# Machine-learning estimates for possibly hypothetical materials (not simulated directly)

RbNbTeO6 (Imma), (011) surface | ML-DFT-r2SCAN | ionization energy 4.68 eV
rhombohedral PaOTeBr (R3m) | ML-r2SCAN+rVV10 | hole mass 1.07 m_e
monoclinic Ba4GaNbO8 (P2_1/c) | ML-DFT-r2SCAN | estimated band gap 3.72 eV
I4/mmm Ba4Sb2O(101) on Fdd2 PdF4(110) | ML-r2SCAN+rVV10 with HSE06 band edges | valence offset (film less substrate) 2.11 eV
hexagonal Zr3Cu4Sn2 (P-62m) | ML-DFT-r2SCAN (remark: without LO-TO splitting) | highest zone-center phonon 242 cm⁻¹
BaSn0.25Hf0.75O3/YIn0.75Sc0.25O3 heterostructure, pseudomorphic on SrZr0.5Hf0.5O3(001) | an ML model of a dielectric-dependent hybrid + SOC (remark: this method failed a lab check) | hole barrier from the first layer into the second -0.51 eV
monoclinic NdP5O14 (P2_1/c), Nd diffusion via vacancies, ion charge: 1, path: the easiest | ML-HSE06 on a learned potential's paths | migration barrier 2.81 eV
tetragonal BaMn8Si2Te6 (I-4m2), vacant Te site (Va_Te) | an ML model of the study of a defect (r2SCAN+rVV10, against HSE06's band edges) (remark: further charges may be stable) | defect's formation energy in mid-gap, under the growth that favours it 2.14 eV
amorphous yttrium silicon strontium oxide (Si/(Y+Si+Sr) = 0.32, Sr/(Y+Si+Sr) = 0.16) | an ML model of a learned potential | density 4.29 g/cm³
1L WS2 covered by Ta0.9Sr0.1O2.35 | ML-r2SCAN with hybrid band edges (remark: a learned potential made the glass; this method failed a lab check) | electron barrier 0.91 eV
Ni7Zn (Fm-3m) | ML-DFT-r2SCAN | formation energy -0.04 eV per atom
P63/mmc La(0001) on P-3m1 SrZn2P2(0001) | ML-r2SCAN+rVV10 with HSE06 band edges (remark: this method failed a lab check) | electron barrier 0.57 eV